| Crystal | Space group | System | Theory | Remark | Result |
|---|---|---|---|---|---|
| monoclinic Al2As3Ga | No. 9 | As_Al center | ML-r2SCAN with HSE06 band edges | further charges may be stable | acceptor ionization energy (0/-) 2.00 eV |
| hexagonal Cd3Tm | No. 194 | (10-15)-oriented surface | ML-r2SCAN | - | E_ads(H) from r2SCAN -0.31 eV |
| SrCdSiO4 | P1 | - | ML-r2SCAN0 | - | static k value 9.0 |
| monoclinic CFe2Ga2Si2 | No. 12 | - | ML-r2SCAN | - | ħω_p 2.49 eV |
| orthorhombic O6Sb2W | No. 42 | (313)-oriented surface, from the bulk band edges | ML-HSE06 | - | ionization potential 7.44 eV |
| orthorhombic Ir2TaZn2 | No. 58 | (110)-oriented surface | ML-r2SCAN | - | vacuum work function 4.38 eV |
| Cs3SiSeS3 | C2/m | - | ML-HSE06 | - | estimated E_g 2.91 eV |
| orthorhombic BeCoGeO4 | No. 62 | - | ML-r2SCAN+U | - | enthalpy of formation -2.05 eV per atom |
| monoclinic GeLa3Nb3O18Ti2 | No. 5 | - | ML-r2SCAN | - | CBM effective mass 3.4 m0 |
| a-Te-Sb-Ta-As (31 at.% Sb, 17 at.% Ta and 14 at.% As, balance Te) | - | - | ML-r2SCAN | a learned potential made the glass | DC dielectric constant 32.7 |
| Pb0.5Ca0.5SnO3/Y0.5La0.5LuO3 heterojunction on BaTiO3(001) | - | - | an ML model of a dielectric-dependent hybrid with spin–orbit coupling | this method failed a lab check | barrier height for electrons going from the first layer to the second layer 3.00 eV |
| Ba3Bi2Sb4Se12 | C2/m | (40-1) surface | ML-r2SCAN | - | ionization potential 4.90 eV |
| RbPbFeO4 | P21/m | - | ML-r2SCAN | - | m_h 4.9 m0 |
| monoclinic Cu4GaNi | No. 12 | (101)-oriented surface | ML-r2SCAN | - | vacuum work function 4.79 eV |
| HgKSeI | P3m1 | - | ML-r2SCAN+rVV10 | - | CBM effective mass 0.221 m0 |
| monoclinic Cd2Te3Zn | No. 9 | Li_Cd center | ML-r2SCAN+rVV10 with HSE06 band edges | further charges may be stable | acceptor ionization energy (0/-) 0.03 eV |
| zircon-type TaBO4 (110)/anti-Ruddlesden-Popper Ca4P2O (001) | - | - | ML-r2SCAN+rVV10 with HSE06 band edges | - | barrier height for holes going from the film to the substrate -4.39 eV |
| monoclinic Ba2Na2O3 | No. 12 | - | ML-r2SCAN | - | bulk elastic modulus 56 GPa |
| amorphous Sb18Ge13Te69 | - | - | ML-r2SCAN+D3 | a learned potential made the glass | estimated bandgap without tail states 0.91 eV |
| I41/amd ScPO4(110) on I4/mcm BaTe2(101) | - | - | ML-r2SCAN+rVV10 | this method failed a lab check | work of separation W_sep 0.64 J m⁻² |
| amorphous Sn67C17Ga16 oxide | - | - | ML-r2SCAN with HSE06's shift | a learned potential made the glass; this method failed a lab check | estimated optical band gap (Tauc) 2.64 eV |
| MnAsS3 | C2/m | As and S on each other's sites, charge: 0 | ML-r2SCAN+rVV10 | - | ΔE for site exchange of a nearby atom pair 2.42 eV |
| monoclinic Nb3O32Pr3Si8Sr4 | No. 9 | - | ML-r2SCAN | - | bulk elastic modulus 103 GPa |
| monoclinic Se3Si2Te | No. 5 | (11-1)-oriented surface | ML-r2SCAN | - | ionization potential 5.74 eV |
| Ta (111)/monolayer SnO | - | - | ML-r2SCAN+rVV10 | - | W_ad (unrelaxed) 2.27 J m⁻² |
| monoclinic KMgCl3·6H2O | No. 15 | - | ML-r2SCAN | - | estimated E_g 5.74 eV |
| cubic RuSi (110)/cubic SrZrO3 (100) | - | - | ML-r2SCAN+rVV10 with HSE06 band edges | - | barrier height for holes going from the film to the substrate 2.93 eV |
| Ni (001) bonded to Ca-terminated CaTiO3 (010) (orthorhombic perovskite structure) | - | - | ML-r2SCAN+rVV10 with HSE06 band edges | - | n-type SBH 0.99 eV |
| Ag (111) bonded to CaMoO4 (112) (scheelite structure) | - | - | ML-r2SCAN+rVV10 with HSE06 band edges | - | n-type SBH 0.74 eV |
| Au | - | dilute solid solution of strontium | ML-r2SCAN | - | solution energy relative to the elemental solute -1.39 eV |
| PbTiO3/KNbO3 on LaScO3(001) | - | - | an ML model of a dielectric-dependent hybrid with spin–orbit coupling | this method failed a lab check | barrier height for electrons going from the first layer to the second layer -0.37 eV |
| Ca5TeSe6O | P21 | (102) surface, from the bulk band edges | ML-r2SCAN+rVV10 | - | ionization potential 4.94 eV |